The (11-20) surface of AgAuF6 (R-3) was studied in ML-r²SCAN, where its surface formation energy equals 0.24 J m⁻². Within ML-HSE, the (10-1) C7H3CdNO4 surface (P21/c) (from the bulk band edges) is found to have an ionization energy of 7.19 eV. Within ML-HSE, C7H13NAl2S2 (P21) is found to have an estimated band-gap energy of 4.85 eV. potassium thallium chloride (KTlCl4) (Pnna) was studied in ML-r²SCAN, where its optical dielectric constant calculated with r2SCAN equals 2.92. Within ML-r2SCAN with HSE06 band edges, a Ru-site vacancy (VRu) in europium ruthenium cadmium hydride (EuRuCdH6) (F-43m) (remark: further charges may be stable) is found to have a (0/-) level relative to the valence band maximum of 0.97 eV. Within ML-r2SCAN+rVV10, 2L-CsF(H2O)2 (remark: this method failed a lab check) is found to have a work of separation W_sep of 0.534 J m⁻². LiZn2CoMn2O8 (Cmc21) was studied in ML-HSE, where its estimated band-gap energy equals 2.84 eV. Within ML-r²SCAN, Ba2Ca5Y2GeS8 (P-1) is found to have a ΔHf of -2.22 eV/atom. Within ML-r²SCAN, Rh3InBi2 (P-3m1) (remark: without LO-TO splitting) is found to have a top zone-centre optical mode of 187 cm-1. Within an ML model of a learned potential, amorphous Ti49Ge45Y6 oxide is found to have a ρ_mass of 3.95 g/cc. crystalline Ta3YN4/a-ZrO2, with 4.5 O/nm² at the interface was studied in ML-r²SCAN (remark: a learned potential made the glass; this method failed a lab check), where its effective work function (EWF) equals 3.95 eV. CsLiHgSe2 (C2/m) was studied in ML-r2SCAN+rVV10, where its effective mass of electrons equals 0.228 m₀.